Surrogate-model predictions

Within ML-r2SCAN, the -3 state of diffusing N interstitials in bixbyite In2O3 is found to have a diffusion barrier of 2.09 eV.